ML-DFT (r2SCAN) predicts that VIn₂O₃ [#63] has a predicted Eg of 0.0 eV.
ML-DFT (r2SCAN) gives SrAlP [#62] a Drude plasma frequency of 0.8 eV.
ML-DFT (r2SCAN) gives amorphous Ti46Hf44Nb10 (remark: a learned potential made the glass) a density (d) of 9.5 g/cm³.
ML-DFT (r2SCAN) gives Ag₂CdSiTe₃Se [#8] a bulk modulus of 44 GPa.
ML-r²SCAN+rVV10 predicts that La₄AsSe₃ [#85] has a bulk modulus of 74 GPa.
ML-DFT (r2SCAN) predicts that ScMgNiPd [#216] has a formation energy from the elements of -0.5 eV per atom.
an ML model of a dielectric-dependent hybrid with spin–orbit coupling predicts that the LaGa₀.₇₅Sc₀.₂₅O₃–CaHfO₃ heterointerface grown on LaScO₃(001) (remark: this method failed a lab check) has an electron barrier from LaGa₀.₇₅Sc₀.₂₅O₃ into CaHfO₃ of 0.0 eV.
ML-DFT (r2SCAN) gives the β-Ga₂O₃(001)–Ti₂Ga interface an interface energy per unit area of -1.1 J/m².
an ML model of a dielectric-dependent hybrid with spin–orbit coupling predicts that the KTaO₃–SrHf₀.₂₅Sn₀.₇₅O₃ heterointerface grown on BaSnO₃(001) (remark: this method failed a lab check) has an electron barrier from KTaO₃ into SrHf₀.₂₅Sn₀.₇₅O₃ of 1.0 eV.
ML-r²SCAN with HSE06 band edges gives S-site N (N_S) in RhSnS [#14] (remark: further charges may be stable) a charge-state transition level (0/-1) referenced to the VBM of 0.1 eV.
ML-r²SCAN+rVV10 predicts that amorphous Zr₀.₅₇Al₀.₄₃O₁.₇₈ (remark: a learned potential made the glass) has an elastic modulus of 146 GPa.
ML-r²SCAN+rVV10 predicts that ScGe(010)/BiGaO₃(100), fit 2 (remark: this method failed a lab check) has an interfacial work of separation of 2.1 J/m².
ML-r²SCAN on a learned potential's paths gives S vacancy migration in Sc₆SbS₄ [#63] (path: the easiest) an E_mig of 2.3 eV.
ML-r²SCAN+rVV10 gives PdScAlTe₅ [#156] a bulk modulus of 35 GPa.
ML-r²SCAN+rVV10 gives P63/mmc V2AlC(0001) on I-42d CaGeN2(001) (remark: this method failed a lab check) an interfacial work of separation of 3.8 J/m².
ML-DFT (r2SCAN) predicts that the (001) surface of Hf3Cu4Si6 [I4/mmm] has a surface energy per unit area of 1.8 J/m².
an ML model of a dielectric-dependent hybrid with spin–orbit coupling predicts that the SrSnO₃–Ba₀.₅Sr₀.₅HfO₃ heterointerface grown on SrTiO₃(001) (remark: this method failed a lab check) has an electron barrier from SrSnO₃ into Ba₀.₅Sr₀.₅HfO₃ of 1.6 eV.
ML-DFT (r2SCAN) gives SrLaBi₂S₆ [#1] an optical dielectric constant of 8.
ML-DFT (r2SCAN) predicts that VMo₂Mn₅B₂ [#123] has a formation energy from the elements of -0.1 eV per atom.
ML-r²SCAN+rVV10 predicts that a film of Pt(111) on Al-terminated 312 MAX-type Ti₃AlC₂(0001) (remark: this method failed a lab check) has an interfacial work of separation of 4.8 J/m².
ML-r²SCAN+rVV10 gives Rb₂Re₃Se₆ [#15] a formation energy from the elements of -0.8 eV per atom.
ML-r²SCAN+rVV10 gives Ti(0001)/ZrNi₃(0001) (remark: this method failed a lab check) an interfacial work of separation of 4.9 J/m².
ML-r²SCAN+rVV10 with HSE06 band edges gives a film of GaP(110) on Bi₂GeTe₄(0001) a hole barrier from GaP into Bi₂GeTe₄ of -0.2 eV.
ML-r²SCAN+rVV10 gives Zr₂Si(101)/Ca₃PN(100), fit 2 (remark: this method failed a lab check) an interfacial work of separation of 1.9 J/m².